Estimates, from a fitted model

Columns: ML-estimated formation enthalpy [eV/atom]; ML-estimated Young's modulus [GPa]
strontium ruthenium fluoride (SrRuF6) (No. 166) = -2.8 65
SeC = 0.64 9.8
Ba<sub>3</sub>Lu (Pm-3m, No. 221) = 0.05 17.1
Cr(SH)<sub>2</sub> = -0.47 41.1
TaH<sub>4</sub>ClO<sub>4</sub> = -1.6 41.9
Sb<sub>3</sub>As<sub>2</sub>O<sub>10</sub> = -1.5 51
DyFO = -4.2 188
CsNO<sub>2</sub> (P2<sub>1</sub>/c, No. 14) = -1.0 16.5
SeO<sub>4</sub> = -0.20 18.9
MnSiNi<sub>2</sub> = -0.44 131
AlCo<sub>3</sub> = -0.25 172
SmDyZnO<sub>4</sub> = -3.2 154
ScFe<sub>5</sub> = -0.12 176
CeBiS<sub>2</sub>Br<sub>2</sub> = -1.5 42.1
ClEu<sub>3</sub>O<sub>4</sub> = -3.3 121
Zr<sub>0.9</sub>Ta<sub>0.1</sub>C<sub>0.87</sub> = -1.1 396
HfIr = -1.0 159
InPt<sub>5</sub> = -0.22 186
Sr<sub>3</sub>W<sub>2</sub>O<sub>9</sub> = -2.9 128
CoS<sub>2</sub>Ag = -0.39 80
Dy<sub>15</sub>Ho<sub>2</sub>Hg<sub>11</sub> = -0.50 73
VNi<sub>11</sub>As<sub>5</sub> = -0.30 150
BiSF (Pnma, No. 62) = -1.3 53
LiCa<sub>2</sub>Ni = -0.10 27.0